Machine-learning estimates (not simulated directly)

* K3ScTa2O8 (P-3m1): ML-r2SCAN r2SCAN high-frequency relative permittivity 3.14
* Mg2GaAsN4 (Pmn21): ML-HSE06 ion-clamped dielectric constant 4.52
* RaSnGeO5 (Cc): ML-r2SCANh ion-clamped dielectric constant 3.44
* CsLuF4 (Cmcm): ML-r2SCAN ion-clamped dielectric constant 2.13
* Sc6UO12 (R-3): ML-r2SCAN ion-clamped dielectric constant 4.63
* Rb2AuPO4 (Cc): ML-r2SCAN ion-clamped dielectric constant 2.75
* Na3Bi7O9Te3 (P6_3cm): ML-r2SCAN r2SCAN high-frequency relative permittivity 6.84
* NiCr2O7 (I41/a): ML-HSE06 ion-clamped dielectric constant 3.81
* HgCuF4 (Cmc21): ML-r2SCAN r2SCAN high-frequency relative permittivity 3.28
* PbTi(BO3)2 (R-3): ML-r2SCAN ion-clamped dielectric constant 4.62
* Ba2Ca4As3P (Cm): ML-HSE06 ion-clamped dielectric constant 6.60
* Ni2ScNbO6 (P2_1): ML-HSE06, on the structure from r2SCAN high-frequency dielectric constant (HSE06) 4.80